Predictions of a model fitted to DFT (not simulated directly).

Fe3Ti/a-SiO2 gate stack
functional: ML-r2SCAN
remark: a learned potential made the glass; this method failed a lab check
Φ_m,eff: 4.0 eV